Estimated by a model fitted to DFT

SiC (P63mc), Zr_C-V_C pair [+4], 4H; ML-r2SCAN; long-range migration barrier 4.25 eV
baddeleyite-type HfO2, nearest-neighbor pair of a Na atom at an interstitial site and N on the O site; ML-HSE06; binding energy of the pair in charge state +6 -0.49 eV